Estimates for ideal, clean interfaces

Crystal	Functional	Remark	W_sep [J m⁻²]
Pm-3m NbIr3(110)/R-3c LaCuO3(01-12) junction	ML-r2SCAN+rVV10	-	4.75
Fm-3m ThP(100)/I-42d AgAlSe2(101) junction	ML-r2SCAN+rVV10	this method failed a lab check: work of separation	1.01
P6/mmm LaCu2(10-11)/I4/mcm CoSn2(100) junction	ML-r2SCAN+rVV10	-	1.98
Fm-3m Au(110)/I-4 ZnGa2Te4(001) junction	ML-r2SCAN+rVV10	this method failed a lab check: work of separation	1.46
P6/mmm MgB2(10-11)/P213 RuSi(100) junction	ML-r2SCAN+rVV10	this method failed a lab check: work of separation	2.98
P4/mmm CoPt(101)/P4/mmm MnAl(001) junction	ML-r2SCAN+rVV10	-	4.32
Fm-3m ZrN(100) on P-3m1 SrMg2Sb2(10-11)	ML-r2SCAN+rVV10	this method failed a lab check: work of separation	0.87
Fddd TiGe2(010)/Pnma MgB4(100) junction	ML-r2SCAN+rVV10	this method failed a lab check: work of separation	1.42
Im-3m Na(110)/Pnma BaCu2Se2(001) junction	ML-r2SCAN+rVV10	this method failed a lab check: work of separation	1.25
Fd-3m YIr2(110)/P63/mmc Ti(0001) junction	ML-r2SCAN+rVV10	-	5.54
Cmcm Hf3AlN(010)/Pm-3m NbIr3(110) junction	ML-r2SCAN+rVV10	-	5.56
P63/mmc Zr3Al3C5(0001) on P42/mnm MoO2(101)	ML-r2SCAN+rVV10	-	3.25
P63/mmc BaAgP(0001) on F-43m GaSb(111)A	ML-r2SCAN+rVV10	-	1.03
Pm-3m MgAu(100)/Pm-3m ScRh3(100) junction	ML-r2SCAN+rVV10	-	3.41
I4/mcm Ta5Si3(110)/F-43m TiCoSb(110) junction	ML-r2SCAN+rVV10	this method failed a lab check: work of separation	3.24
Fd-3m Fe3O4(110) on Cc Cu2SiS3(010)	ML-r2SCAN+rVV10	this method failed a lab check: work of separation	0.89
Pca21 HfO2(100) on Fm-3m K2S(110)	ML-r2SCAN+rVV10	-	0.94
P213 PtAl(110)/P4/mmm NbIr(100) junction	ML-r2SCAN+rVV10	-	4.85
Pmmn Ag3Sn(021) on Pnma TiB(001)	ML-r2SCAN+rVV10	-	2.55
Pm-3n Mo3Si(110)/Fd-3m ZnFe2O4(110) junction	ML-r2SCAN+rVV10	this method failed a lab check: work of separation	2.91
Pm-3m MgPd(100)/Pm-3m RbAu(100) junction	ML-r2SCAN+rVV10	this method failed a lab check: work of separation	1.47
Pnma Ru4Si3(001) on Pnma SrCaGe(001)	ML-r2SCAN+rVV10	this method failed a lab check: work of separation	2.05
P6/mmm YGa2(10-11) on Fm-3m DyH2(111)	ML-r2SCAN+rVV10	-	1.52
Fm-3m Co2MnGe(111)/F-43m GaAs(111)B junction	ML-r2SCAN+rVV10	this method failed a lab check: work of separation	2.9